At the ML-r2SCAN meta-GGA level, Y3Pd2Al7 (R-3m, #166) shows an enthalpy of formation of -0.72 eV atom⁻¹.

At the ML-r2SCAN meta-GGA level, arsenic in tantalum at 550 K shows a Gibbs energy of GB segregation of -1.44 eV.

According to ML-r2SCAN meta-GGA, Y2Ge3N4 (P21, #4) (absolute temperature 300 K) has a lattice thermal conductivity κ_pure of isotopically pure material of 4.1 W/m-K.

At the ML-r²SCAN+D4 level, Y2Mo2SeBr4Cl6 (R-3m, #166) shows a bulk modulus B of 14.4 GPa.

According to ML-r2SCAN meta-GGA, a-Te0.43S0.27Se0.16Ge0.14 (remark: a learned potential made the glass) has a total dielectric constant (electronic + ionic) of 16.1.

According to ML-r2SCAN meta-GGA, CsIO3 (I4cm) has a CBM effective mass of 0.79 m_e.

According to ML-DFT (PBEsol), OPt4Al (F-43m) has a resistivity ρ at 300 K of 51 μΩ·cm.

At the ML-r2SCAN meta-GGA level, CaRhPdGe2 (I-4m2, #119) shows a bulk modulus B of 106 GPa.